Formula & Space group & Method & Bulk modulus K [GPa] \\
\hline
Na$_2$ScCO$_7$N & P2$_1$/m, #11 & ML-r²SCAN & 43 \\